Surrogate-model predictions

zinc-blende CdTe, P on interstitial sites carrying total charge -1
functional: estimated r2SCAN
long-range migration barrier: 0.77 eV

Y2O3 in Ia-3, migration of interstitial Hf, bixbyite, charge 0
functional: ML-HSE06
migration energy: 1.77 eV